Neural-network predictions:

## hexagonal Er(CO₃)F (space group P-62m, no. 189)
ML-r2SCAN shifted to the HSE06 gap+SOC results
reciprocal dispersive power: 70

## hexagonal Ca₈Mg₁₂Zn₃Ag (space group P6₃/mmc, no. 194)
ML-r2SCAN results
absorptive part of the interband relative permittivity at 3 eV: 4.09